Estimates for ideal, clean interfaces

Task: estimate the estimated r2SCAN+rVV10 result for TaP(101) (I4₁md) on top of YCo₅(112̄1) (P6/mmm).
Answer: ideal work of separation 4 J m-2

Q: What does estimated r2SCAN+rVV10 give for YIr₂(100) (Fd3̄m) on top of Pd(100) (Fm3̄m)?
A: The ideal work of separation is 4.2 J m-2.

Q: What does estimated r2SCAN+rVV10 give for Re(101̄0) (P6₃/mmc) on top of Pr₂O₂Te(101) (I4/mmm) (remark: this method failed a lab check: work of separation)?
A: The ideal work of separation is 1.5 J m-2.

Q: What does estimated r2SCAN+rVV10 give for ScSe(100) (Fm3̄m) on top of Cu₃Au(110) (Pm3̄m)?
A: The ideal work of separation is 1.6 J m-2.

Q: What does estimated r2SCAN+rVV10 give for ε-TaN-structured TaN(101̄1) covered by Al(001) (remark: this method has passed no lab check, and failed one on pairs that react)?
A: The ideal work of separation is 2.6 J m-2.

Q: What does estimated r2SCAN+rVV10 give for Ti₂N(111) covered by AgMg(110) (remark: this method has passed no lab check, and failed one on pairs that react)?
A: The ideal work of separation is 2.1 J m-2.

Q: What does estimated r2SCAN+rVV10 give for PbWO₄(001) covered by Be(0001) (remark: this method failed a lab check: a work of adhesion's change between two substrates)?
A: The ideal work of separation is 0.6 J m-2.

Q: What does estimated r2SCAN+rVV10 give for Y₂C(0001) (R3̄m) on top of SnSe(100) (Pnma) (remark: this method failed a lab check: work of separation)?
A: The ideal work of separation is 1.9 J m-2.

Task: estimate the estimated r2SCAN+rVV10 result for TiN(100) (Fm3̄m) on top of Re(0001) (P6₃/mmc).
Answer: ideal work of separation 2.8 J m-2

Q: What does estimated r2SCAN+rVV10 give for TaN(112̄0) (P6̄m2) on top of AlF₃(101̄1) (R3̄c) (remark: this method failed a lab check: work of separation)?
A: The ideal work of separation is 1.6 J m-2.

Task: estimate the estimated r2SCAN+rVV10 result for Fd-3m SrPd2(111) on P63/mmc WSe2(0001) (remark: this method failed a lab check: work of separation).
Answer: ideal work of separation 1 J m-2

Task: estimate the estimated r2SCAN+rVV10 result for PtAl(110) (P2₁3) on top of RhSi(100) (P2₁3).
Answer: ideal work of separation 3 J m-2